Task: estimate the ML-r2SCAN result for the (111) triclinic CsLiSeO3 surface (space group P-1, triclinic).
Answer: E_vac − E_VBM 4.88 eV

Q: What does ML-r2SCAN give for the (11-1) monoclinic Nd4Y2O9 surface (space group C2/m, monoclinic) (remark: 4f levels left out)?
A: The E_vac − E_VBM is 5.47 eV.

Task: estimate the ML-r2SCAN+rVV10 result for the (11-20) rhombohedral Rb4SrBr6 surface (space group R-3c, rhombohedral).
Answer: E_vac − E_VBM 6.13 eV

Task: estimate the ML-r2SCAN result for the (11-20) trigonal HgZrSiF2 surface (space group P3m1, trigonal).
Answer: E_vac − E_VBM 4.77 eV